cubic thorium dioxide (110) on top of cubic sodium bromide (100)
functional: ML-r²SCAN+rVV10
remark: this method failed a lab check
ideal work of separation: 0.57 J m⁻²

orthorhombic Rb2PtS2(001) with a tetragonal barium orthoplumbate (001) overlayer
functional: ML-r²SCAN+rVV10 with HSE06 band edges
barrier height for holes going from Ba2PbO4 to Rb2PtS2: -1.45 eV

cubic Zn26NiSe27 (F-43m, #216)
functional: ML-HSE06
estimated bandgap energy: 1.70 eV

tetragonal CsSn2I5(211) (I4/mcm, #140)
functional: ML-r²SCAN+rVV10
surface energy per unit area: 0.21 J m⁻²